Estimates for ideal, clean interfaces

compound  theory  remark  work of separation [J/m²]
rhombohedral CuRhO2 (01-12)/cubic GaSb (100) interface  surrogate r2SCAN+rVV10  -  1.35
tetragonal LaCuOS (001)/cubic RuS2 (100) interface  surrogate r2SCAN+rVV10  -  1.34
cubic Co2MnSi (111)/tetragonal MnAl (001) interface  surrogate r2SCAN+rVV10  -  4.58
CuPd (110)/WO3 (001)  surrogate r2SCAN+rVV10  this method failed a lab check: a work of adhesion's change between two substrates  0.73
tetragonal TiSb2 (101)/cubic CoAl (110) interface  surrogate r2SCAN+rVV10  -  2.45
Pnma PtGe(001) on I41/amd MoB(001)  surrogate r2SCAN+rVV10  -  2.63
CuZn (110)/AlF3 (11−20)  surrogate r2SCAN+rVV10  this method failed a lab check: a work of adhesion's change between two substrates  0.27
tetragonal TiAl3 (001)/tetragonal Ag2ZnSnS4 (001) interface  surrogate r2SCAN+rVV10  this method failed a lab check: work of separation  1.88
tetragonal IrO2 (101)/hexagonal Cd (10-10) interface  surrogate r2SCAN+rVV10  -  1.91
cubic Co (111)/cubic YIr2 (110) interface  surrogate r2SCAN+rVV10  -  3.67
NiAl (110)/SrF2 (111)  surrogate r2SCAN+rVV10  this method failed a lab check: a work of adhesion's change between two substrates  0.52
cubic LaBi (100)/orthorhombic BaSi2O5 (100) interface  surrogate r2SCAN+rVV10  this method failed a lab check: work of separation  0.63
cubic ZrIr3 (110)/cubic SiC2N4 (100) interface  surrogate r2SCAN+rVV10  this method failed a lab check: work of separation  1.27
tetragonal TaRu (110)/tetragonal BiOCl (001) interface  surrogate r2SCAN+rVV10  this method failed a lab check: work of separation  0.84
cubic NiSi2 (111)/tetragonal Ta2Si (112) interface  surrogate r2SCAN+rVV10  -  3.61
hexagonal Pt2Ge (10-10)/trigonal GeO2 (10-11) interface  surrogate r2SCAN+rVV10  this method failed a lab check: work of separation  1.6